Task: estimate the ML-r2SCAN+SOC result for trigonal CaB2TeO6 (P3_2, no. 145).
Answer: conduction spin splitting 33.7 meV

Q: What does ML-r2SCAN+SOC give for Cs2NaBBi2 (Ibam)?
A: The conduction spin splitting is 0.0 meV.

Q: What does ML-r2SCAN+SOC give for rhombohedral CsSr2TlHgS5 (R-3m, no. 166)?
A: The conduction spin splitting is 0.0 meV.

Q: What does ML-r2SCAN+SOC give for monoclinic C3H4TlN7O (P2_1, no. 4)?
A: The conduction spin splitting is 3.2 meV.

Q: What does ML-r2SCAN+SOC give for orthorhombic Ba5Sb2O2 (Fmmm, no. 69)?
A: The conduction spin splitting is 0.0 meV.

Task: estimate the ML-r2SCAN+SOC result for rhombohedral Sr3WO6 (R-3, no. 148).
Answer: conduction spin splitting 0.0 meV

Task: estimate the ML-r2SCAN+SOC result for monoclinic Bi5At3Br2F10 (C2, no. 5).
Answer: conduction spin splitting 62.0 meV

Q: What does ML-r2SCAN+SOC give for orthorhombic CaMgSiO4 (Pnma, no. 62)?
A: The conduction spin splitting is 0.0 meV.

Q: What does ML-r2SCAN+SOC give for monoclinic CdSnO3 (C2/c, no. 15)?
A: The conduction spin splitting is 0.0 meV.

Q: What does ML-r2SCAN+SOC give for orthorhombic CsKTiBi (Amm2, no. 38)?
A: The conduction spin splitting is 2.1 meV.

Q: What does ML-r2SCAN+SOC give for monoclinic SrCuCrSe3 (P2_1/m, no. 11)?
A: The conduction spin splitting is 0.0 meV.

Task: estimate the ML-r2SCAN+SOC result for orthorhombic CsTlF4 (Immm, no. 71).
Answer: conduction spin splitting 0.0 meV